Estimates for ideal, clean interfaces

We ran surrogate r2SCAN+rVV10 on a cubic ZnGa2O4(111)/hexagonal K3P(10-10) stack and found that its separation work is 2.32 J m⁻².
We ran surrogate r2SCAN+rVV10 on tungsten carbide-structured TaN(10−10) covered by Li(110) (remark: this method has passed no lab check, and failed one on pairs that react) and found that its ideal work of separation (W_sep) is 2.1 J m⁻².
We ran surrogate r2SCAN+rVV10 on GaN(11−20) covered by Mg(0001) (remark: this method failed its lab check) and found that its ideal work of separation (W_sep) is 1.5 J m⁻².
We ran surrogate r2SCAN+rVV10 on Zr-terminated Zr2SnC(0001) covered by Al(001) (remark: this method has passed no lab check, and failed one on pairs that react) and found that its ideal work of separation (W_sep) is 3.76 J m⁻².
We ran surrogate r2SCAN+rVV10 on a tetragonal SrGa4(101)/hexagonal TiB2(0001) stack and found that its separation work is 3.87 J m⁻².
We ran surrogate r2SCAN+rVV10 on an orthorhombic Ag2BaSnSe4(010)/cubic GaSb(111)B stack and found that its separation work is 0.72 J m⁻².
We ran surrogate r2SCAN+rVV10 on a cubic Ca(111)/cubic YbHg(110) stack and found that its separation work is 1.4 J m⁻².
When Pm-3m Ti3AlN(110) on Pnnm PtGe2(110) is calculated with surrogate r2SCAN+rVV10, the separation work is 4.3 J m⁻².
We ran surrogate r2SCAN+rVV10 on a hexagonal TaSi2(0001)/rhombohedral ZnPtF6(01-12) stack (remark: this method failed a lab check: work of separation) and found that its separation work is 2 J m⁻².
When PdSi(011) covered by Ni(111) is calculated with surrogate r2SCAN+rVV10 (remark: this method has passed no lab check, and failed one on pairs that react), the ideal work of separation (W_sep) is 3.63 J m⁻².
When Fm-3m LaS(100) on Pnma YF3(010) is calculated with surrogate r2SCAN+rVV10 (remark: this method failed a lab check: work of separation), the separation work is 0.76 J m⁻².
We ran surrogate r2SCAN+rVV10 on a trigonal Ti3O(10-11)/orthorhombic NiGe(001) stack and found that its separation work is 3.85 J m⁻².
When Fm-3m Fe3Si(110) on Fd-3m HfMo2(110) is calculated with surrogate r2SCAN+rVV10, the separation work is 4.35 J m⁻².
We ran surrogate r2SCAN+rVV10 on a monoclinic Ga4GeO8(001)/cubic Rb2SnCl6(110) stack and found that its separation work is 0.32 J m⁻².
When F-43m HoAuSn(110) on Fm-3m K2PtCl6(110) is calculated with surrogate r2SCAN+rVV10, the separation work is 1.55 J m⁻².
When a TaN(10-10) [P-6m2]/tetragonal TaRu(110) stack is calculated with surrogate r2SCAN+rVV10, the separation work is 3.76 J m⁻².
When P63/mmc Pt2B(0001) on Fd-3m YIr2(110) is calculated with surrogate r2SCAN+rVV10, the separation work is 3.72 J m⁻².
When a cubic V3Si(110)/cubic Cu3TaS4(110) stack is calculated with surrogate r2SCAN+rVV10 (remark: this method failed a lab check: work of separation), the separation work is 2.7 J m⁻².
We ran surrogate r2SCAN+rVV10 on a hexagonal WC(10-11)/cubic Al(111) stack and found that its separation work is 3.89 J m⁻².
We ran surrogate r2SCAN+rVV10 on N-terminated Ti3AlN(001) covered by K(110) (remark: this method has passed no lab check, and failed one on pairs that react) and found that its ideal work of separation (W_sep) is 0.67 J m⁻².
When a tetragonal FeNi(001)/rhombohedral Bi(01-12) stack is calculated with surrogate r2SCAN+rVV10, the separation work is 2.36 J m⁻².
We ran surrogate r2SCAN+rVV10 on an orthorhombic W2C(010)/cubic LaMg2(111) stack and found that its separation work is 3.61 J m⁻².
When an orthorhombic Ta5B6(010)/cubic YPtSb(110) stack is calculated with surrogate r2SCAN+rVV10 (remark: this method failed a lab check: work of separation), the separation work is 3.04 J m⁻².
We ran surrogate r2SCAN+rVV10 on baddeleyite-structured HfO2(−111) covered by CuZn(110) (remark: this method failed a lab check: a work of adhesion's change between two substrates) and found that its ideal work of separation (W_sep) is 0.94 J m⁻².